# Values estimated by a neural network (not first-principles results)

When CdMg2O3 [Cc, #9] is calculated with ML-r2SCAN meta-GGA, the mean phonon frequency is 356 1/cm.
When Nd3MoO6Br3 [P63/m, #176] is calculated with ML-r2SCAN meta-GGA, the mean phonon frequency is 275 1/cm.
When BaZrF6 [P21/c, #14] is calculated with ML-r2SCAN meta-GGA, the mean phonon frequency is 258 1/cm.
We ran ML-r2SCAN+U on CuGe7V8O32 [P-3, #147] and found that its mean phonon frequency is 416 1/cm.
We ran ML-r2SCAN+rVV10 on KBa3SiS3 [Pban, #50] and found that its mean phonon frequency is 146 1/cm.
When SrZnCa(PO4)2 [P-1, #2] is calculated with ML-r2SCAN+U, the mean phonon frequency is 447 1/cm.
We ran ML-r2SCAN meta-GGA on Cu2Ge3O8 [C2/m, #12] and found that its mean phonon frequency is 401 1/cm.
When Ba3MgSb2O9 [P-3m1, #164] is calculated with ML-r2SCAN meta-GGA, the mean phonon frequency is 309 1/cm.
We ran ML-r2SCAN+U on KLiMnS2 [C2/m] and found that its mean phonon frequency is 209 1/cm.
When BaNd2H12Os2 [Pm] is calculated with ML-r2SCAN meta-GGA, the mean phonon frequency is 828 1/cm.
We ran ML-r2SCAN meta-GGA on LiYW2O8 [P2/c, #13] and found that its mean phonon frequency is 384 1/cm.
When Nb5Sn3 [I4/mcm, #140] is calculated with ML-r2SCAN meta-GGA, the mean phonon frequency is 161 1/cm.
We ran ML-r2SCAN meta-GGA on Gd2SnO5 [Pbam, #55] and found that its mean phonon frequency is 320 1/cm.
We ran ML-r2SCAN meta-GGA on Th(SeO4)(OH)2 [Pnma, #62] and found that its mean phonon frequency is 628 1/cm.
We ran ML-r2SCAN+rVV10 on SrCaLa4S8 [R3m, #160] and found that its mean phonon frequency is 169 1/cm.
We ran ML-r2SCAN meta-GGA on Sm2Zr2O7 [Fd-3m] and found that its mean phonon frequency is 319 1/cm.